Machine-learning estimates, not calculations

Hf on Sn's site next to Li on Sn's site in rutile SnO2 (P42/mnm) was studied in ML-HSE06 (remark: shallow levels aren't counted), where its trap depth Ec − Et (+1/0) equals 2.24 eV.
A complex of an oxygen substitutional on selenium and a manganese interstitial in 2H-WSe2 was studied in ML-HSE06 (remark: shallow levels aren't counted), where its trap depth Ec − Et (+3/+2) equals 1.26 eV.
Within ML-predicted HSE06, a complex of a sulfur substitutional on oxygen and a strontium substitutional on silicon in HfSiO4 (I41/amd, #141) (remark: shallow levels aren't counted) is found to have a trap depth Ec − Et (+2/0) of 4.98 eV.
Within estimated HSE06, a complex of a copper substitutional on silicon and a gallium substitutional on silicon in zinc blende Si0.5Ge0.5 (F-43m, #216) (ordered arrangement of the alloy atoms) (remark: shallow levels aren't counted) is found to have a trap depth Ec − Et (-2/-3) of 0.21 eV.
Within ML-estimated HSE06, a complex of a chlorine interstitial and an iron interstitial in wurtzite AlN (P63mc, #186) (remark: shallow levels aren't counted) is found to have a trap depth Ec − Et (+2/+1) of 3.31 eV.
Within ML-HSE06, Li on Zr's site next to interstitial C in monoclinic ZrO2 (P21/c) (remark: shallow levels aren't counted) is found to have a trap depth Ec − Et (-3/-5) of 0.69 eV.
Within ML-HSE06, P on O's site next to interstitial Fe in bixbyite In2O3 (Ia-3) (remark: shallow levels aren't counted) is found to have a trap depth Ec − Et (+2/+1) of 1.11 eV.
Within surrogate HSE06, a complex of an antimony substitutional and a cobalt interstitial in c-Si (remark: shallow levels aren't counted) is found to have a trap depth Ec − Et (+2/+1) of 0.4 eV.